Estimates, from a fitted model

Each compound, then its ML-estimated thermal conductivity [W/(m K)]
EuCo1.77Ni0.23As2 is 8.7
RbSmF4 is 2.14
TmCoSeO is 2.97
MnBiO2F is 1.57
Rb2SnSeO6 is 2.55
Sb3Pt is 5.4
Fe0.84Co0.16Se is 2.18
CaCd2Bi2 is 1.30